Machine-learning estimates, not calculations

Compound  Functional  Remark  Work of separation W_sep [J m⁻²]
cubic Pd(110) on top of tetragonal TaNi2(110)  estimated r²SCAN+rVV10  -  4.7
Cd(0001) on GaPO4(01−12) (berlinite structure)  estimated r²SCAN+rVV10  this method failed a lab check: a work of adhesion's change between two substrates  0.32